Machine-learning estimates, not calculations

HfO2 (space group Pca21), Mn migration by the interstitial mechanism, polar orthorhombic, charge +1 | ML-estimated DFT-HSE06 | migration barrier: 2.33 eV